These calculated values have been blurred a little, so none is exact.

For the double donor level (2+/+) above Ev of Ca on Ga's site next to Cl on O's site in beta-Ga2O3 (C2/m), approximate PBE0 yields 1.09 eV.
We report the approximate r2SCAN+rVV10 with HSE06 band edges barrier height for electrons going from Si2CN4 to InSb for F-43m InSb(100) deposited on Aea2 Si2CN4(100) as -3.61 eV.
Turning to B on Si's site next to S on Si's site in diamond cubic Si (Fd-3m), the approximate HSE pair binding energy (neutral pair from neutral constituents, energy released on pairing) amounts to 1.76 eV.
Approximate r2SCAN+rVV10 | monolayer Sb2Te3 on RhTe2 | rigid work of separation | about 0.42 J m⁻²
If approximate HSE is used for Cu (interstitial) at the boundary between the Si0.75Ge0.25 layer and the underlying Si(001) (1.69×10¹⁴ atoms/cm²) (remark: the alloy is an ordered stand-in), the resulting impurity energy at the interface relative to the Si interior is -0.06 eV.
Approximate HSE pair binding energy ((Sc(Ga)-Zn(Ga))[0] from Sc(Ga)[0] + Zn(Ga)[0], energy released on pairing) for a nearest-neighbor Zn(Ga)–Sc(Ga) pair in hexagonal gallium nitride: -0.14 eV.
For the pair binding energy ((Nb(Hf)-V(O))[0] from Nb(Hf)[0] + V(O)[0], energy released on pairing) for a nearest-neighbor V(O)–Nb(Hf) pair in monoclinic hafnium oxide (P21/c), the approximate r²SCAN value is 0.68 eV.
For the interface of In0.8125Al0.1875As0.625Sb0.375 with In0.375Ga0.625As0.5Sb0.5, pseudomorphic on GaSb(001), the barrier height for electrons going from In0.8125Al0.1875As0.625Sb0.375 to In0.375Ga0.625As0.5Sb0.5 expected from approximate HSE06 with spin–orbit coupling is 0.05 eV.
